# Output of a DFT surrogate (not simulated directly)

formula, symmetry, theory, remark, result
InAs (001) contacted by TiCu2Al, -, ML-r²SCAN, -, interface energy E_int 0.77 J/m2
"non-crystalline Al2O3–SiO2–ZrO2 (50.4 mol% Al2O3, 33.1 mol% SiO2, 16.5 mol% ZrO2)", -, ML-r2SCAN with HSE06's shift, a learned potential made the glass; this method failed a lab check, predicted optical band gap E_g from the Tauc plot 5.70 eV
Ba3Cd on amorphous HfO2, -, ML-r²SCAN, a learned potential made the glass; this method failed a lab check, effective work function 3.23 eV
Ca4Y3S, P2/c, ML-r2SCAN+rVV10, -, free-carrier plasma frequency 1.37 eV
AgCl (110) [Fm-3m] on a Sr3SiO (100) [Pnma] substrate, -, ML-r2SCAN+rVV10 with HSE06 band edges, -, VBO (AgCl relative to Sr3SiO) -2.12 eV
IrSb3 (110) [Im-3] on a Gd3Ga5O12 (110) [Ia-3d] substrate, -, ML-r2SCAN+rVV10 with HSE06 band edges, 4f levels left out, VBO (IrSb3 relative to Gd3Ga5O12) 3.54 eV
ML BiOBr contacted by HfTe2, -, ML-r2SCAN+rVV10 with HSE06 band edges, this method failed a lab check, Schottky barrier height for electrons 0.00 eV
BeGeAsP, I212121, ML-r²SCAN, without LO-TO splitting, highest optical phonon frequency at Γ 566 cm⁻¹